About these data: all values are estimated by a machine-learned model of the named method and are neither calculated nor measured. Some random noise has been added.

The surrogate DFT-HSE06 functional places the pair binding energy (isolated defects minus complex) for neutral defects for a complex of oxygen on a lattice site and nickel at an interstitial site in diamond (C) at 6.2 eV.
System: Sr on Si's site next to interstitial vanadium in zinc-blende SiGe (F-43m, an ordered alloy); functional: surrogate DFT-HSE06; binding energy Eb (isolated defects minus complex) for neutral defects: 2.10 eV.
The surrogate DFT-HSE06 functional places the binding energy E_b (neutral defects, positive means attraction) for a pair made of a substitutional Fe atom and interstitial vanadium in silicon at 2.20 eV.
Question: For the Sc (0001)/B-terminated ZrB$_2$ (0001) (aluminium diboride type) junction incorporating F at 0.43 monolayer coverage (remark: not checked against measurements), what is the relaxed work of separation (cost per unit area of detaching the film, with the impurity on the more favourable face) in surrogate DFT-r2SCAN? Answer: about 5.7 J/m^2.
Result for substitutional C on the Si site placed at the NbC-on-Si (001) interface (remark: an idealized interface), surrogate DFT-r2SCAN level, energy of segregation (dopant at the optimal interface site minus dopant in the semiconductor): -1.09 eV.
The surrogate DFT-HSE06 number for the binding energy of the complex for neutral defects (> 0 is attractive) of a complex of substitutional nitrogen on the fluorine site and substitutional phosphorus on the fluorine site in calcium fluoride (Fm-3m) is 5.18 eV.
For a layer of Cu (111) on a substrate of HfSiO$_4$ (101) (zircon type) with 9.2 atoms of F per square nanometre sandwiched between them (remark: not checked against measurements), the relaxed interfacial work of separation expected from surrogate DFT-r2SCAN is 0.8 J/m^2.
We report the surrogate DFT-HSE06 complex binding energy (neutral pair from neutral constituents, energy cost of separating the pair) for a fluorine–carbon defect pair (F<sub>N</sub>–C<sub>N</sub>) in alpha-GaN as 2.97 eV.
According to surrogate DFT-r2SCAN, the segregation energy (final minus initial energy as the dopant leaves the semiconductor interior for the best interface site) for Ta$_{0.8}$Zr$_{0.2}$O$_{2.4}$ on SiGe$_3$ (001) with a single Au interstitial at the interface (remark: an idealized interface; a learned potential made the glass) equals -0.6 eV.
Based on surrogate DFT-r2SCAN, the interface segregation energy for Mo$_3$Si on Si (111) with a single Ta interstitial at the interface (remark: an idealized interface) is estimated at -2.1 eV.
Going by surrogate DFT-r2SCAN, the relaxed film-substrate work of separation for TiAl (101) in contact with IrO$_2$ (100) (rutile type) across an interface containing O at 0.40 monolayer coverage (remark: not checked against measurements) should be 3.95 J/m^2.
In this work, the binding energy (positive if they attract) (between neutral defects) for O on P's site next to S on P's site in zinc-blende GaP (F-43m) at the surrogate DFT-HSE06 level is 0.5 eV.
The value we adopt for the surrogate DFT-r2SCAN work of adhesion (energy per area to part the interface into relaxed surfaces, leaving the impurity where the energy is lower) of WB (112) (α-MoB type) coated with TiN (001), with 0.11 ML of Al at the boundary (remark: not checked against measurements) is 0.93 J/m^2.
Density functional theory with surrogate DFT-HSE06 puts the complex binding energy for neutral pair from neutral constituents (energy released on pairing) for a C-on-Al substitution neighboring a Mn interstitial defect in corundum (alumina) at about 3.34 eV.
When the vacancy-centred Zn2Mg2V cluster in α-germanium (remark: all defects neutral) is treated with surrogate DFT-HSE06, the overall binding energy is 3.5 eV.
Our surrogate r²SCAN+rVV10 estimate of the work of separation (relaxed, with the impurity staying on whichever surface gives the lower energy) for the W (110)-on-TaN-terminated Ta$_2$N (10$\bar{1}$1) (ε-Fe2N type) interface carrying C at an areal density of 7.8 nm^-2 (remark: this method has passed no lab check, and failed one on pairs that react) is 3.7 J/m^2.
Entry for an extra Mn atom between lattice sites trapped by a cluster of four B substituted next to a vacancy in Ge: surrogate DFT-HSE06 interstitial trapping energy (energy before capture minus energy after, neutral charge states throughout) = about 3.7 eV.
